All values below are estimates from a machine-learned model of what the named method would give, not calculations or measurements. Some random noise has been added.

We report the estimated r²SCAN interfacial work of separation for baddeleyite-type HfO2(111) coated with Ag(111), with carbon impurities at 1.0e15 cm⁻² at the boundary (remark: not checked against measurements) as 0.26 J/m².
The estimated r²SCAN dopant segregation energy (best interface site relative to the semiconductor interior, negative if the interface is preferred) for a single tin atom replacing Si located at the Si(001)/Hf5Ge3 boundary (remark: an idealized interface) is about -0.27 eV.
The estimated HSE06 prediction for the total binding energy of a vacancy whose nearest neighbours include one N and one Ga in diamond-cubic Ge (Fd-3m) (remark: all defects neutral) is 2.64 eV.
Modelling Bi(0001)/NiSi(011) with manganese at a dose of 1.2e15 cm^-2 between film and substrate (remark: not checked against measurements) with estimated r²SCAN, one finds that the relaxed film-substrate work of separation is 1.8 J/m².
The pairing energy (neutral pair from neutral constituents, positive means attraction) that estimated HSE06 assigns to a Sb–H defect pair (Sb$_{P}$–H$_{P}$) in zinc-blende indium(III) phosphide is 0.67 eV.
Estimated vacancy-dopant cluster binding energy (amount by which the neutral cluster lies below all its isolated neutral parts) for the vacancy-centred Ge2N2V cluster in diamond cubic Si (Fd-3m) (estimated HSE06): 5.9 eV.
If you need the E_bind (neutral defects, positive if bound) for a Hf-on-Si substitution adjacent to Al at an interstitial site in zinc-blende Si0.5Ge0.5 (ordered alloy), estimated HSE06 gives 2.69 eV.
